RhU2Si3 (#191) / ML-r2SCAN meta-GGA / lowest energy among non-FM spin configurations, referenced to FM -34 meV per magnetic atom
Ti6MnCo5 (Immm) / ML-r2SCAN meta-GGA / lowest energy among non-FM spin configurations, referenced to FM 34 meV per magnetic atom
VNa3Fr2O4 (#72) / ML-r²SCAN+U / lowest energy among non-FM spin configurations, referenced to FM -5 meV per magnetic atom
Zn2CuO3 (#194) / ML-r2SCAN meta-GGA / lowest energy among non-FM spin configurations, referenced to FM -6 meV per magnetic atom
CrEuO2 (#156) / ML-r2SCAN meta-GGA / lowest energy among non-FM spin configurations, referenced to FM -91 meV per magnetic atom
La2WMoC3 (Cm) / ML-r2SCAN meta-GGA / lowest energy among non-FM spin configurations, referenced to FM -1 meV per magnetic atom
V3BaO8 (#11) / ML-r²SCAN+U / lowest energy among non-FM spin configurations, referenced to FM -3 meV per magnetic atom
V2MgS4 (#216) / ML-r2SCAN meta-GGA / lowest energy among non-FM spin configurations, referenced to FM 13 meV per magnetic atom
HfCuTe2 (#156) / ML-r2SCAN meta-GGA / lowest energy among non-FM spin configurations, referenced to FM -1 meV per magnetic atom
Mo5Re5Cs5S14O21 (#63) / ML-r²SCAN+U+rVV10 / lowest energy among non-FM spin configurations, referenced to FM -28 meV per magnetic atom
SnCrO4 (#141) / ML-r²SCAN+U / lowest energy among non-FM spin configurations, referenced to FM 9 meV per magnetic atom
IrCo3FeTh (#187) / ML-r2SCAN meta-GGA / lowest energy among non-FM spin configurations, referenced to FM 46 meV per magnetic atom
SrPtRhIrO6 (R3) / ML-r²SCAN+U / lowest energy among non-FM spin configurations, referenced to FM 1 meV per magnetic atom
Pt4Ru (#74) / ML-r2SCAN meta-GGA / lowest energy among non-FM spin configurations, referenced to FM -1 meV per magnetic atom
CdCuO2 (#5) / ML-r²SCAN+U / lowest energy among non-FM spin configurations, referenced to FM -27 meV per magnetic atom
Ti4Co4GaIn3 (P-43m) / ML-r2SCAN meta-GGA / lowest energy among non-FM spin configurations, referenced to FM -3 meV per magnetic atom